Estimated by a model fitted to DFT

ML-predicted r2SCAN+rVV10 run on Fm-3m NbN(100) on Fmmm Cs2P3(001) (remark: this method failed a lab check: work of separation) finished: work of separation W_sep = 0.4 J/m2